Rough figures, taken from calculations and perturbed at random.

The short answer is that the approximate r²SCAN energy of the highest-lying transition state in which the impurity atom moves for Fe migration by the vacancy mechanism in YOF (R-3m, rhombohedral, on Y's site, paired with a vacancy of Y, charge -3, unpaired electrons: 5) is 2.5 eV.
As for vacancy-assisted diffusion of substitutional aluminum on molybdenum sites in bcc Mo, the energy of the highest-lying transition state in which the impurity atom moves with approximate r²SCAN comes out at 1.0 eV.
At the approximate r²SCAN level, the energy of the highest-lying transition state in which the impurity atom moves for vacancy-assisted diffusion of substitutional tin on zinc sites in wurtzite ZnO (neutral charge state) is about 1.33 eV.
Method: approximate r²SCAN; property: energy of the highest-lying transition state in which the impurity atom moves; structure: vacancy-assisted diffusion of substitutional magnesium on titanium sites in rutile TiO2 (6- charge state) (remark: 1 of the search's elastic bands or relaxations gave no result, which could hide a lower path; The guest and the vacancy have formal charges of one sign, so they may repel, and be kept together only by the definition); value: about 2.1 eV.
For vacancy-assisted diffusion of substitutional fluorine on oxygen sites in polar orthorhombic HfO2 (1+ charge state) (remark: At the highest saddle the closed shell isn't the lowest electronic state; If the spin changes on the way, to 2 unpaired electrons, the barrier in r2SCAN could be as low as 2.42 eV; If the spin changes on the way, to 2 unpaired electrons, the barrier in HSE06 could be as low as 2.57 eV; In r2SCAN, in the smaller cell, this record's own spin lies at only 1.73 eV at the highest saddle of the path with 2 unpaired electrons), the energy of the highest-lying transition state in which the impurity atom moves expected from approximate HSE06 is about 2.90 eV.
For reference, the approximate HSE06 energy of the highest-lying transition state in which the impurity atom moves for Te migration by the vacancy mechanism in Ge (Fd-3m, diamond-cubic, on Ge's site, paired with a vacancy of Ge, charge -2) is 0.07 eV.
Modelling vacancy-assisted diffusion of substitutional carbon on oxygen sites in monoclinic HfO2 (neutral charge state) with approximate HSE06, one finds that the energy of the highest-lying transition state in which the impurity atom moves is 2.63 eV.
Result for vacancy-assisted diffusion of substitutional titanium on zinc sites in zinc-blende ZnS (neutral charge state), approximate r²SCAN level, energy of the highest-lying transition state in which the impurity atom moves: about 1.10 eV.
The approximate r²SCAN number for the energy of the highest-lying transition state in which the impurity atom moves of S migration by the vacancy mechanism in GeO2 (P3121, α-quartz, on O's site, paired with a vacancy of O, charge +2) is 1.4 eV.
Modelling C migration by the vacancy mechanism in TaN (P-6m2, WC-type, on N's site, paired with a vacancy of N) with approximate r²SCAN, one finds that the energy of the highest-lying transition state in which the impurity atom moves is 4.16 eV.
In this work, the energy of the highest-lying transition state in which the impurity atom moves for P migration by the vacancy mechanism in ZnTe (F-43m, zinc-blende, on Te's site, paired with a vacancy of Te, charge -1) at the approximate r²SCAN level is about 2.04 eV.
The energy of the highest-lying transition state in which the impurity atom moves for vacancy-assisted diffusion of substitutional indium on molybdenum sites in bcc Mo, according to approximate r²SCAN, is about 0.90 eV.
Here the energy of the highest-lying transition state in which the impurity atom moves for Sn migration by the vacancy mechanism in SiC (P63mc, 4H, on Si's site, paired with a vacancy of Si, charge 0, unpaired electrons: 2) is given by approximate HSE06 as about 4.66 eV.
We consider vacancy-assisted diffusion of substitutional aluminum on nickel sites in fcc Ni, for which the approximate r²SCAN energy of the highest-lying transition state in which the impurity atom moves is 0.9 eV.
[approximate HSE06] The energy of the highest-lying transition state in which the impurity atom moves for vacancy-assisted diffusion of substitutional oxygen on nitrogen sites in β-Si3N4 (2+ charge state) (remark: At the highest saddle the closed shell isn't the lowest electronic state) is 5.3 eV.
If approximate r²SCAN is used for vacancy-assisted diffusion of substitutional aluminum on nickel sites in fcc Ni, the resulting energy of the highest-lying transition state in which the impurity atom moves is 0.41 eV.
